Estimates, from a fitted model

Columns: ML-estimated atomic volume [Å³ per atom]; ML-estimated bulk modulus [GPa]; ML-estimated Debye temperature [K]
Ir$_{14}$C: 13.76 363 392
KP$_{2}$HO$_{6}$ (P2$_{1}$/c): 13.37 28.4 361
BaAu$_{5}$O$_{7}$F$_{3}$: 15.21 64 196
MnZn2AgF9: 12.57 67 317
KMnH$_{4}$C$_{2}$F$_{4}$: 11.77 25.0 306
Al3CoAg2O7: 10.57 183 493
KLiSe2O4F2: 15.22 23.1 256
EuZnGaS4: 22.2 52 270
NaPd$_{2}$O$_{3}$: 12.09 96 336
Nd$_{2}$Zr$_{4}$ScN$_{6}$: 13.96 171 493
LiPr$_{2}$AlO$_{6}$: 11.41 139 476
Cd2GeSiAs4: 24.1 71 260
Ca$_{2}$CdPt$_{2}$: 22.3 79 222
TbZnCd: 22.3 64 247
CuH$_{5}$C$_{2}$O$_{4}$I: 11.91 15.9 246
Ga2Co2Pb7SO16: 15.05 67 244
BaTb6H4Cl2O5: 15.77 85 322
Ce$_{2}$Cr$_{2}$C$_{3}$: 14.01 142 382
AgCsV$_{2}$O$_{6}$: 16.90 35.7 240
CsWP$_{3}$O$_{11}$: 15.12 34.3 318
Li$_{2}$NiAg (F$\bar{4}$3m): 13.84 58 280
Sm$_{3}$Pr$_{2}$O$_{9}$: 14.55 148 387
Rb$_{2}$ZnI$_{4}$: 44.2 10.2 103
CoTe$_{4}$V$_{2}$: 22.0 51 204
VBr$_{3}$O: 26.8 10.9 139
Na2ReH9 (P-62m): 9.88 21.5 331
Eu$_{0.04}$La$_{1.96}$LiN$_{6}$Ru: 12.59 122 389
LiCeS12O4: 22.9 15.1 225
NaLa6ReBr12: 33.8 23.5 151
P$_{2}$NiH$_{9}$C$_{3}$N$_{2}$Br$_{3}$: 13.61 14.0 230
Al$_{2}$SiSnTe$_{6}$: 31.1 28.0 179
MnGdCuTe$_{3}$: 26.9 42.4 186